Machine-learning estimates, not calculations

{"formula": "BN", "case": "Re_B with a neighbouring V_B, q = +1, zinc-blende", "xc": "ML-predicted r2SCAN", "migration barrier [eV]": 4.19}
{"formula": "4H-SiC", "case": "Y(C) diffusing via V(C) [+3]", "xc": "ML-predicted HSE06", "migration barrier [eV]": 5.29}
{"formula": "AlN", "case": "interstitial Sb atoms in the +5 charge state, wurtzite", "xc": "ML-r2SCAN", "migration barrier [eV]": 3.24}
{"formula": "zinc-blende BAs", "case": "Ti_B with a neighbouring V_B in charge state -4", "xc": "ML-estimated r2SCAN", "energy barrier for diffusion (excluding formation) [eV]": 3.62}
{"formula": "MgO", "case": "P substituting O and migrating via a O vacancy [-1], rock-salt", "xc": "surrogate HSE06", "migration enthalpy [eV]": 4.97}
{"formula": "ZnTe", "sg": "F-43m", "case": "Ge substituting Zn and migrating via a Zn vacancy with charge -2, zinc-blende", "xc": "ML-estimated r2SCAN", "migration barrier [eV]": 1.55}
{"formula": "AlAs", "case": "vacancy-assisted Ca on Al sites (with V_Al), q = -4, zinc-blende", "xc": "surrogate HSE06", "energy barrier for diffusion (excluding formation) [eV]": 2.13}
{"formula": "Y3Al5O12", "sg": "Ia-3d", "case": "interstitial hafnium diffusion, garnet, charge +2", "xc": "ML-predicted r2SCAN", "hopping barrier for long-range diffusion [eV]": 1.44}
{"formula": "Si2N2O", "sg": "Cmc21", "case": "migration of interstitial B, orthorhombic, charge +1", "xc": "ML-predicted HSE06", "rate-limiting migration barrier [eV]": 1.63}
{"formula": "In0.5Ga0.5As, with In and Ga in alternate (001) planes (the real alloy is mostly random)", "case": "F_As with a neighbouring V_As [+1]", "xc": "estimated r2SCAN", "energy barrier for diffusion (excluding formation) [eV]": 2.35}
{"formula": "HfSiO4", "sg": "I41/amd", "case": "Sc migration by the interstitial mechanism, zircon-type, charge +3", "xc": "ML-r2SCAN", "kinetic barrier to long-range diffusion [eV]": 0.83}
{"formula": "Sc2O3", "case": "Pd interstitial in charge state 0, bixbyite", "xc": "estimated HSE06", "rate-limiting migration barrier [eV]": 0.97}
{"formula": "InGaZnO4", "sg": "P2/m", "case": "W_i(+2), ordered crystalline", "xc": "estimated HSE06", "migration energy [eV]": 1.26}
{"formula": "SnO2", "sg": "P42/mnm", "case": "Lu migration by the interstitial mechanism, rutile, charge +3", "xc": "ML-predicted r2SCAN", "migration energy [eV]": 1.5}
{"formula": "ZrSiO4", "sg": "I41/amd", "case": "mobile interstitial As [+3], zircon-type", "xc": "surrogate r2SCAN", "migration barrier [eV]": 1.29}
{"formula": "zinc-blende CdTe", "case": "Cd-site Ti with an adjacent Cd vacancy in the -1 charge state", "xc": "ML-estimated HSE06", "migration barrier [eV]": 1.59}
{"formula": "α-Al2O3", "case": "Co_int in the +2 charge state", "xc": "estimated r2SCAN", "long-range migration barrier [eV]": 3.19}
{"formula": "HfO2", "sg": "P21/c", "case": "phosphorus migration by the vacancy mechanism, monoclinic, on O's site, paired with a vacancy of O, charge +1", "xc": "ML-predicted HSE06", "activation energy for migration [eV]": 2.67}
{"formula": "Ge", "sg": "Fd-3m", "case": "vacancy-mediated F diffusion, diamond-cubic, on Ge's site, paired with a vacancy of Ge, charge -1", "xc": "estimated HSE06", "rate-limiting migration barrier [eV]": 1.43}
{"formula": "TiSi2", "case": "Se on Ti moving with a neighbouring V_Ti, C54", "xc": "surrogate r2SCAN", "activation energy for migration [eV]": 4.08}
{"formula": "C", "case": "Cu_C + V_C complex in charge state +1, diamond-cubic", "xc": "ML-estimated r2SCAN", "activation energy for migration [eV]": 7.29}
{"formula": "ZrO2", "sg": "P21/c", "case": "Fe on interstitial sites in charge state +1, monoclinic", "xc": "ML-predicted HSE06", "migration energy [eV]": 2.75}
{"formula": "Cu2O", "sg": "Pn-3m", "case": "Ni migration by the interstitial mechanism, cuprite, charge +3", "xc": "surrogate r2SCAN", "diffusion barrier [eV]": 0.71}
{"formula": "fluorite-type CoSi2", "case": "Co-site As with an adjacent Co vacancy", "xc": "ML-predicted r2SCAN", "kinetic barrier to long-range diffusion [eV]": 2.79}